Within ML-r2SCAN, the (110) face of orthorhombic barium metagermanate (space group Cmcm, orthorhombic) (from the bulk band edges) is found to have an electron affinity of 1.82 eV.
Within ML-r2SCAN, hexagonal Zr-Co-Ni-Mo compound Zr$_4$Co$_{30}$Ni$_3$Mo (space group P$\bar{6}$m2, hexagonal) is found to have a size of the spin polarisation at Fermi level of 56.3 %.
Within ML-r2SCAN, ThSc2Zn2N2 (space group P63/mmc) is found to have a volume of 16.3 Å³/atom.
rhombohedral As3 Cs1 O11 U1 (space group R$\bar{3}$c, rhombohedral) was studied in ML-r2SCAN, where its vibrational free energy (600 K) equals -70 meV/atom.
Ti4Nb4CuSi2Ru2 (space group R3) was studied in ML-r2SCAN, where its elastic constant (C44) equals 81.5 GPa.
rhombohedral Ba-Pd-Ga compound BaPd$_6$Ga$_{12}$ (space group R$\bar{3}$m, rhombohedral) was studied in ML-r2SCAN, where its plasmonic quality −ε1/ε2 at 633 nm equals 0.24.
orthorhombic yttrium zirconium telluride (Y$_2$ZrTe$_5$) (space group Pnma, orthorhombic) was studied in ML-r2SCAN+rVV10 shifted to the HSE06 gap, where its refractive index at 589 nm (along c) equals 4.30.
orthorhombic La-Mg-Pt compound LaMg$_3$Pt$_2$ (space group Immm, orthorhombic) was studied in ML-r2SCAN, where its states at Fermi level equals 0.443 per eV per atom.
Within ML-r2SCAN+U shifted to the HSE06 gap, tetragonal bismuth aluminum oxide (BiAlO$_4$) (space group I4$_1$md, tetragonal) is found to have a refractive index at long wavelengths of 2.24.
Within ML-OFR2, hexagonal calcium copper germanide (CaCuGe) (space group P$\bar{6}$m2, hexagonal) is found to have a magnetic moment of 0.000 μB/atom.
monoclinic iridium boride (Ir$_2$B$_3$) (space group C2/m, monoclinic) was studied in ML-r2SCAN, where its interband ε2 (1.5 eV) equals 17.5.
Within ML-r2SCAN+rVV10, Pnma TiSi(110) on Pm-3m K3OI(100) is found to have a shortest distance across of 1.78 Å.